trigonal Sc2MgOs3 [P-3m1] was studied in ML-r2SCAN, where its interband ε2 (1 eV) equals 32.5.

hexagonal ordered Mg5In1.5Ga1.5 [P-62m] was studied in ML-r2SCAN, where its interband ε2 (1 eV) equals 71.